Estimates, from a fitted model

For each compound: ML-estimated low-frequency dielectric constant; ML-estimated bulk modulus B [GPa]; ML-estimated thermal conductivity [W/mK]
Ba2Tb0.95Ho0.05NbCe0.018O6.04 = 41.3 140 2.40
GdMg2Nb3Mo3O17 = 21.9 160 2.77
BeSnAs2 = 12.9 70 11.1
Ba0.1Sr0.9TiO3 (Pm-3m) = 368 170 7.5
Ba0.7Mg0.3ZrO3 = 36.2 150 3.45
NaRhO2(SeO3) = 7.7 62 3.63
AgScMoWO8 = 16.5 110 1.68
BaHf0.7Ge0.3O3 = 23.8 160 3.55
Ba2LaTaO6 = 39.7 130 1.76
MgZn2WO6 = 18.2 160 3.14
CaCuGe4O10 = 9.8 100 3.29
Ba0.9Mg0.1ClI = 8.7 28 0.65
Ni3MoO6 = 12.4 160 4.49
Sr4PrBi3O10 = 24.0 62 1.01
FeBrO = 10.1 33 6.9
SrCa3Sm6Nb2O18 = 23.1 130 1.55
Cs3BN2 = 10.8 22 1.10
Ga1.95Gd0.05O3 (C2/m) = 11.6 190 10.4
RbPrNb2O7 = 61 80 1.28
CuBiO3 = 21.4 54 2.79
K3EuTe3H2O10 = 9.4 35 1.36
ZnZrSi3O9 = 7.5 150 3.97
Na0.88Ti3.64Fe0.36O8 = 22.4 140 2.35
KNb3S2O12 = 26.2 47 2.10
Li2CuH4S2O10 = 5.9 41 2.25
Cs0.2K0.8BrO3 = 6.5 18 0.98
Cu2O3 = 14.5 120 13.2
BaPF = 11.6 51 2.33
Ge2Sb4Se3O7 (I41/amd) = 36.7 38 1.68
NaBiTeMoO8 = 25.5 76 1.35
EuTaO4 (I41/amd) = 17.7 170 4.83
PbCo0.33Sn0.67Se3 = 37.4 39 0.52